All values below are estimates from a machine-learned model of what the named method would give, not calculations or measurements. Some random noise has been added.

For the Au(001)/Pd2Si(11-21) stack with a sheet density of 5.6e14 O atoms per cm² between the layers (remark: not checked against measurements), the work of separation expected from ML-estimated DFT (r2SCAN) is 0.7 J/m2.
For a nearest-neighbor Znᵢ–Bi_Si pair in Si-I, the complex binding energy (positive means attraction) for neutral defects expected from ML-estimated hybrid DFT (HSE06) is about 0.7 eV.
Q: What is the ML-estimated DFT (r2SCAN) relaxed work of adhesion for an interface holding C at a dose of 1.1e15 cm^-2 between Au(111) and TaSi2(11-21) (remark: not checked against measurements)? A: about 0.7 J/m2.
System: the tungsten–sodium complex (W(i)–Na(i)) in hafnon (HfO4Si); functional: ML-estimated hybrid DFT (HSE06); complex binding energy (energy cost of separating the pair) for neutral pair from neutral constituents: 0.5 eV.
If you need the best-site segregation energy (interface minus semiconductor interior) for the Mg_Si substitutional defect in the interfacial region of Tl/Si(001) (remark: an idealized interface), ML-estimated DFT (r2SCAN) gives -2.6 eV.
Density functional theory with ML-estimated hybrid DFT (HSE06) puts the E$_b$ (neutral defects, isolated defects minus complex) for sulfur in an interstitial position adjacent to nitrogen-site arsenic in hexagonal BN at 2.0 eV.
If you need the interfacial dopant segregation energy for a single Be atom replacing Si at the interface of Zr2Ag (relaxed from COD 1509570) on Si(001) (remark: an idealized interface), ML-estimated DFT (r2SCAN) gives about -2.0 eV.
ML-estimated DFT (r2SCAN) dopant segregation energy (best interface site relative to the semiconductor interior, negative if the interface is preferred) for one Ru atom in an interstitial position in the interfacial region of ScRu/Si(111) (remark: an idealized interface): about -2.2 eV.
